Sr10Be5W3Mo2O30 (I4/m, tetragonal) by ML-r²SCAN -> electronic permittivity by r2SCAN 4.47
manganese zinc telluride Mn2ZnTe3 (Cc, monoclinic) by ML-r2SCAN and r2SCAN+rVV10 -> electronic permittivity 7.05
LiMn2(PO4)2·2H2O (P1, triclinic) by ML-HSE -> electronic permittivity 2.95
Ca2Sb6H4O8S2·2H2O (P-1, triclinic) by ML-HSE -> electronic permittivity 4.44